Na6FeO4 in P6_3mc, hexagonal | ML-DFT (r2SCAN) | estimated gap slope with log volume -2.49 eV
Sc6Te6Se2S in P1, triclinic | ML-r²SCAN+rVV10 and r²SCAN | size of hydrostatic d 2.84 pC/N
Cd4Te3S2 in C2/m | ML-r²SCAN with spin–orbit coupling | conduction spin splitting coefficient α 0.0000 eV Å
SbAsS3 in Pnma | ML-r²SCAN with spin–orbit coupling | conduction spin splitting 0.0 meV
K2Cu2ZrSe4 in R32, rhombohedral, 300 K | ML-r²SCAN+rVV10 | lattice thermal diffusivity 0.59 mm²/s
Y6ScIn in P4/mmm, tetragonal, point defect Vac_In⁰, In-rich | ML-DFT (r2SCAN) | change of net moment 0.07 μB
CaZn3Al2 in P6_3/mmc, hexagonal | ML-DFT (r2SCAN) | lowest plasmon 12.9 eV
AgAlO2 in Pna2_1, orthorhombic | ML-DFT (r2SCAN) | vibrational free energy (1000 K) -252 meV/atom
CsK2Rb3Na2F8 in C2/m, monoclinic | ML-DFT (r2SCAN) | hole density of states mass 15.0 m_e
SnGa2Se3S in P1, triclinic | ML-DFT (r2SCAN) | transverse sound speed 1.89 km/s
Sr3BCAsCl2 in Pnma, orthorhombic | ML-r²SCAN shifted to the HSE06 gap | refractive index at 589 nm (along c) 2.58
Ag2MnSnSeS3 in Cm, monoclinic | ML-DFT (r2SCAN) | estimated band gap with spin-orbit coupling 0.73 eV